Machine-learning estimates, not calculations

Cmcm ScSi(111) on Fm-3m Au(110) was studied in surrogate r2SCAN+rVV10, where its work of separation W$_{sep}$ equals 2.54 J m⁻².
body-centered cubic K(110)/TaN(10$\bar{1}$1) [P$\bar{6}$m2] was studied in surrogate r2SCAN+rVV10, where its work of separation W$_{sep}$ equals 0.97 J m⁻².
cubic CaF$_{2}$(110)/rhombohedral BaTiO$_{3}$(11$\bar{2}$0) was studied in surrogate r2SCAN+rVV10, where its work of separation W$_{sep}$ equals 1.08 J m⁻².
Within surrogate r2SCAN+rVV10, trigonal Sc$_{2}$C(0001)/tetragonal PbTiO$_{3}$(100) (remark: this method failed a lab check: work of separation) is found to have a work of separation W$_{sep}$ of 2.91 J m⁻².
Within surrogate r2SCAN+rVV10, cubic ScSe(100)/tetragonal Ir$_{3}$Si(001) is found to have a work of separation W$_{sep}$ of 3.4 J m⁻².
tetragonal BaNb$_{7}$O$_{9}$(001)/β-Co(111) was studied in surrogate r2SCAN+rVV10, where its work of separation W$_{sep}$ equals 1.65 J m⁻².
bct In(110)/tetragonal NiSi$_{3}$P$_{4}$(100) was studied in surrogate r2SCAN+rVV10 (remark: this method failed a lab check: work of separation), where its work of separation W$_{sep}$ equals 1.24 J m⁻².
cubic TiRu(110)/hexagonal Cr$_{2}$AlC(0001) was studied in surrogate r2SCAN+rVV10, where its work of separation W$_{sep}$ equals 5.5 J m⁻².